Estimates for ideal, clean interfaces

TbHg(100) grown on HfN(100)
functional: estimated r²SCAN+rVV10
work of separation: 2.42 J m-2

NbC(100) grown on CaWO₄(001)
functional: estimated r²SCAN+rVV10
remark: this method failed a lab check: work of separation
work of separation: 0.68 J m-2

Pb(111) deposited on Si-terminated W₅Si₃(110)
functional: estimated r²SCAN+rVV10
remark: this method has passed no lab check, and failed one on pairs that react
work of separation: 1.15 J m-2

Ho(0001) grown on TaTe₂(20-1)
functional: estimated r²SCAN+rVV10
work of separation: 1.98 J m-2

Au(111) grown on Bi₂Ru₂O₇(110)
functional: estimated r²SCAN+rVV10
work of separation: 1.33 J m-2

Pm-3m TmTl(100) on Fm-3m Al(100)
functional: estimated r²SCAN+rVV10
work of separation: 2.28 J m-2

Os(10-11) grown on GaPO₄(0001)
functional: estimated r²SCAN+rVV10
remark: this method failed a lab check: work of separation
work of separation: 2.09 J m-2

P21/c SrNb2O6(010) on F-43m ZrCoBi(110)
functional: estimated r²SCAN+rVV10
work of separation: 1.49 J m-2

YB₆(110) grown on FeSe₂(010)
functional: estimated r²SCAN+rVV10
remark: this method failed a lab check: work of separation
work of separation: 1.46 J m-2

P63/mcm Y5Si3(10-10) on I41md TaP(001)
functional: estimated r²SCAN+rVV10
work of separation: 3.49 J m-2

Mo₂N(001) grown on HfC(100)
functional: estimated r²SCAN+rVV10
work of separation: 2.37 J m-2

TaIrTe₄(001) grown on Cu₃AsS₄(010)
functional: estimated r²SCAN+rVV10
remark: this method failed a lab check: work of separation
work of separation: 0.44 J m-2

HgPo(110) grown on Sb₂Te(0001)
functional: estimated r²SCAN+rVV10
work of separation: 0.5 J m-2

I4/mmm MoSi2(001) on Fm-3m LiCl(100)
functional: estimated r²SCAN+rVV10
remark: this method failed a lab check: work of separation
work of separation: 0.31 J m-2

LaNi₂(110) grown on Ni₂In₃(01-11)
functional: estimated r²SCAN+rVV10
work of separation: 2.29 J m-2

AgMg(110) deposited on RuO₂(101)
functional: estimated r²SCAN+rVV10
remark: this method has passed no lab check, and failed one on pairs that react
work of separation: 2.46 J m-2